Machine-learning estimates, not calculations

Lu_{Hf}–Sn_{Hf} in baddeleyite-type HfO2 was studied in ML-HSE06 (remark: shallow levels aren't counted), where its (−1/−3) level relative to the valence band maximum equals 4.73 eV. Within estimated HSE06, Y_{Al}–Vac_{Al} in theta-Al2O3 (remark: shallow levels aren't counted) is found to have a (−1/−2) level relative to the valence band maximum of 1.94 eV. Within surrogate HSE06, Sc migration by the vacancy mechanism in SiC (P63mc) (4H, on Si's site, paired with a vacancy of Si, charge -1) is found to have a migration barrier of 4.57 eV. Within ML-estimated HSE06, Lu_{Si}–Li_{i} in quartz (SiO2) (P3221, No. 154) (remark: shallow levels aren't counted) is found to have a (0/−2) level relative to the valence band maximum of 7.43 eV.